Estimates for ideal, clean interfaces

[ML-r2SCAN+rVV10] Fm-3m Au(100) on R-3m B13C2(0001): work of separation W_sep = 2.76 J/m²
[ML-r2SCAN+rVV10] C2/c Nb2O5(100) on R-3c AlF3(0001): work of separation W_sep = 1.22 J/m²
[ML-r2SCAN+rVV10] hexagonal NbN(10-10) deposited on V(110): work of separation W_sep = 4.98 J/m²
[ML-r2SCAN+rVV10] Co2MnSn(100) deposited on V2AlC(0001): work of separation W_sep = 5.18 J/m²
[ML-r2SCAN+rVV10] FeAl6(001) deposited on Cr5B3(112): work of separation W_sep = 4.35 J/m²
[ML-r2SCAN+rVV10] Nb5Ge3(110) deposited on AlB2-type YSi2(11-20): work of separation W_sep = 2.9 J/m²
[ML-r2SCAN+rVV10] Fm-3m NbN(100) on F-43m YNiSb(100) (remark: this method failed a lab check: work of separation): work of separation W_sep = 1.88 J/m²
[ML-r2SCAN+rVV10] YGe(111) deposited on PtGe2(010): work of separation W_sep = 2 J/m²
[ML-r2SCAN+rVV10] Fm-3m Ca(110) on P6/mmm YSi2(10-10): work of separation W_sep = 1.68 J/m²
[ML-r2SCAN+rVV10] PaIr3(110) deposited on Hf2S(10-10): work of separation W_sep = 3.96 J/m²
[ML-r2SCAN+rVV10] Pmmn Ag3Sn(100) on R-3 CaPdF6(01-12) (remark: this method failed a lab check: work of separation): work of separation W_sep = 1.04 J/m²
[ML-r2SCAN+rVV10] Ga2Te5(101) deposited on Sr2PdO3(001): work of separation W_sep = 0.43 J/m²
[ML-r2SCAN+rVV10] AlB2(0001) deposited on Ti3InN(111): work of separation W_sep = 5.47 J/m²
[ML-r2SCAN+rVV10] PdTe2(0001) deposited on Al(100): work of separation W_sep = 1.09 J/m²
[ML-r2SCAN+rVV10] YBO3(100) deposited on HoNiSb(110): work of separation W_sep = 1.68 J/m²
[ML-r2SCAN+rVV10] Nb4N5(100) deposited on Nb4AlC3(0001): work of separation W_sep = 3.48 J/m²
[ML-r2SCAN+rVV10] Au(110) deposited on cubic CdS(111)A (remark: this method failed a lab check: work of separation): work of separation W_sep = 1.25 J/m²
[ML-r2SCAN+rVV10] TiTc(110) deposited on YNiBi(100) (remark: this method failed a lab check: work of separation): work of separation W_sep = 2.61 J/m²
[ML-r2SCAN+rVV10] Cmcm BaPd(010) on Pm-3m RbHgF3(110) (remark: this method failed a lab check: work of separation): work of separation W_sep = 2.9 J/m²
[ML-r2SCAN+rVV10] P63/mmc Ti(10-10) on C2/m TaAs2(20-1): work of separation W_sep = 3.8 J/m²
[ML-r2SCAN+rVV10] RuAl(110) on Ta2C(0001) (anti-CdI2 structure) (remark: this method has passed no lab check, and failed one on pairs that react): work of separation W_sep = 5.31 J/m²
[ML-r2SCAN+rVV10] CuAu(101)/NbN(001) (remark: this method has passed no lab check, and failed one on pairs that react): work of separation W_sep = 1.83 J/m²
[ML-r2SCAN+rVV10] P4/mmm MnIr(112) on C2/m In2Ge2O7(110) (remark: this method failed a lab check: work of separation): work of separation W_sep = 1.96 J/m²
[ML-r2SCAN+rVV10] Fm-3m K2Te(110) on Fd-3m Ge(100): work of separation W_sep = 0.74 J/m²